Estimates from a network trained on simulations for possibly hypothetical materials (not simulated directly).

Compound & Functional & Smallest cross-interface atomic separation [Å] \\
\hline
P63/mmc Zr(10-11) on C2/m As2Te3(001) & ML-r²SCAN+rVV10 & 2.62 \\